A (110) slab of TaZrSi (space group Fdd2) was studied in ML-DFT-r2SCAN, where its specific surface energy equals 2.42 J/m2. Ti₄UO₁₁ (space group Amm2) was studied in ML-DD-r2SCANH with spin-orbit coupling, where its predicted E_gap equals 3.53 eV. Within ML-DFT-r2SCAN, Ba₄Sc₂Cu₅TiO₁₄ (space group Fmmm) is found to have a predicted E_gap of 0.32 eV. Within ML-DFT-r2SCAN, CaBe₈N₆ (space group I4/mmm) (temperature: 300) is found to have an isotopically pure average lattice thermal conductivity at 300 K (r2SCAN, BTE) of 19.7 W/mK.